Estimated by a model fitted to DFT

## zinc-blende ZnS, interstitial vanadium paired with a Fe atom occupying a Zn lattice site
estimated HSE06 results
binding energy E_b for Fermi energy at mid-gap (positive = bound): 0.52 eV

## 4H-SiC, Lu on C's site next to interstitial F
ML-predicted HSE06 results
remark: shallow levels aren't counted
thermodynamic charge transition level (-1/-2) from the valence band: 2.77 eV

## wurtzite GaN (P63mc), oxygen atom at an interstitial site beside carbon on the nitrogen site
ML-estimated HSE06 results
charge-conserving binding energy for C_N(+3) + O_i(+1) → C_N–O_i(+4): 2.76 eV

## bixbyite Sc2O3, complex of fluorine substituting for oxygen and substitutional tantalum on the scandium sublattice
ML-predicted HSE06 results
binding energy of the complex formed via F_O(+1) + Ta_Sc(+1) → F_O–Ta_Sc(+2): -0.25 eV

## polar orthorhombic HfO2, Cd_Hf-Sc_Hf complex
estimated HSE06 results
energy lowering upon pairing, Cd_Hf(+1) + Sc_Hf(0) → Cd_Hf–Sc_Hf(+1): 0.78 eV

## diamond-cubic Ge, Na_i defect immediately neighbouring Sn occupying one Ge site
surrogate HSE06 results
pair binding energy (Sn_Ge(0) + Na_i(+1) → Sn_Ge–Na_i(+1)): 0.04 eV

## baddeleyite (ZrO2), Al on Zr's site next to Ba on Zr's site
estimated HSE06 results
remark: shallow levels aren't counted
ε(-1/-3) referenced to the valence band edge: 2.25 eV

## HfSiO4 (I41/amd), La on Hf's site next to Y on Si's site
surrogate HSE06 results
remark: shallow levels aren't counted
E(-1/-2) − E_VBM: 1.51 eV

## GaSb (F-43m), Nb_Ga–V_Ga complex with charge +2, zinc-blende
surrogate HSE06 results
migration energy: 1.9 eV

## CuAu-I ordered InGaAs2 (P-4m2), complex of Cu in place of one In atom and Sr replacing an In atom, an ordered alloy
surrogate HSE06 results
reaction energy gain for Cu_In(0) + Sr_In(-1) → Cu_In–Sr_In(-1): 0.22 eV

## InGaZnO4 (P2/m), Y occupying one Zn site adjacent to one B atom in place of a host In atom, an ordered alloy
surrogate HSE06 results
neutral binding energy: 0.41 eV

## tetragonal SrTiO3, extra Cu atom between lattice sites as a nearest neighbour of the W_Sr substitutional defect
estimated HSE06 results
remark: shallow levels aren't counted
transition level above valence band (+3/+2): 2.89 eV

## β-Si3N4, Ag_Si-Ga_Si pair
ML-HSE06 results
binding energy (positive if they attract) (Ag_Si(-1) + Ga_Si(-1) → Ag_Si–Ga_Si(-2)): -0.3 eV

## θ-Al2O3, Be_Al-Hf_Al pair
ML-predicted HSE06 results
energy released by the reaction Be_Al(-1) + Hf_Al(+1) → Be_Al–Hf_Al(0): 0.73 eV

## zinc-blende ZnSe, Ag_Zn substitutional defect directly beside the Cu_i defect
surrogate HSE06 results
equilibrium binding energy at the conduction band's bottom: 0.49 eV

## Hf0.5Zr0.5O2 in hafnia's polar orthorhombic form, with Hf and Zr in alternate (001) planes, complex of silver in place of one zirconium atom and sulfur substituting for oxygen
surrogate HSE06 results
remark: shallow levels aren't counted
transition level above valence band (-1/-3): 2.76 eV